Rough figures, taken from calculations and perturbed at random

| Crystal | Space group | System | Theory | Remark | Result |
|---|---|---|---|---|---|
| trigonal GeO2 | P3_121 | tungsten hopping between interstitial positions, α-quartz, doubly positive | approximate r²SCAN | r2SCAN's barrier changed by +0.51 eV from the smaller supercell to the larger, so it may not be converged in the cell's size; In r2SCAN a form with the displaced host atom further from the guest, or the host further rearranged, lies up to 0.1 eV below the lowest compact form | migration barrier (along [0 0 1]) 1.78 eV |
| monoclinic HfO2 | - | carbon-lanthanum pair (C_O–La_Hf) | approximate HSE06 | - | binding energy (positive if they attract) (C_O(+3) + La_Hf(-1) → C_O–La_Hf(+2)) 1.3 eV |
| c-In2O3 | - | carbon-tungsten pair (C_O–W_In) | approximate HSE06 | C_O–W_In(+5) has rearranged away from the named sites; the host may rearrange around C_O–W_In(+5); C_O–W_In(+5) may not be converged; a level of C_O–W_In may be missing | binding energy (positive if they attract) (C_O(+2) + W_In(+3) → C_O–W_In(+5)) -0.75 eV |
| monoclinic ZrO2 | P21/c | vacancy of O next to interstitial H | approximate HSE06 | the atom fills the vacancy | binding energy (positive if they attract) (v_O(+1) + H_i(-1) → v_O–H_i(0)) 1.56 eV |